Estimates, from a fitted model

For each compound: ML-estimated Debye temperature [K]; ML-estimated enthalpy of formation [eV/atom]; ML-estimated average atomic volume [Å³]
Os2C2O7: 400 -1.11 10.7
LaIn2Ag2: 190 -0.39 24
TiPt2Sn: 190 -0.77 16.5
Ba2Fe3Si5: 370 -0.41 19.2
V0.73Nb0.27: 330 -0.06 15.0
SmVSb3 (Pbcm): 220 -0.63 24
YAl4Ru4: 400 -0.61 15.6
AlB4Gd (Pbam): 670 -0.56 10.5